Compound & Space group & System & Functional & Remark & Result \\
\hline
Al$_3$Sc (111)/Li$_2$O (110) & - & - & ML-r2SCAN+rVV10 & this method failed a lab check & work of separation 1.15 J/m2 \\
Tl$_{24}$Pb$_3$GeBr$_{32}$ & I4/mmm, No. 139 & - & ML-r2SCAN+U & - & predicted E$_{gap}$ 2.41 eV \\
MgGaIO$_6$ & P4$_2$nm, No. 102 & (110) slab & ML-r²SCAN & - & ionization energy 7.73 eV \\
melt-quenched amorphous (Ga$_2$O$_3$)$_{0.198}$(ZnO)$_{0.299}$(WO$_3$)$_{0.263}$(SiO$_2$)$_{0.24}$ & - & - & ML-r2SCAN+rVV10 & a learned potential made the glass & formation energy -2.18 eV per atom \\